Approximate values from a learned model for possibly hypothetical materials.

* NaLaPtMoO6 in P21, La–Na antisite pair, charge: 0: ML-r2SCAN+U energy to exchange two nearby atoms 0.4 eV
* gallium fluoride in C2/m: ML-r²SCAN bulk modulus 31 GPa
* Cd3Pb2O7 in Cmc21: ML-HSE06 electronic permittivity 5.7
* Mn2MoSi in P42/nbc: ML-r²SCAN predicted band gap 0.0 eV
* α-Ga2O3(11-20)/TiSb2 interface: ML-r2SCAN with HSE06 band edges (remark: this method failed a lab check) electron barrier 0.4 eV
* SnVTe4 in C2/m: ML-r2SCAN+rVV10 predicted band gap 0.0 eV
* Cr in Im-3m, dilute Fe solute: ML-r²SCAN heat of solution from its element 0.6 eV
* K2Mg4SiAs2 in I4/mmm, Mg–As antisite pair, charge: 0: ML-r2SCAN+rVV10 energy to exchange two nearby atoms 4.3 eV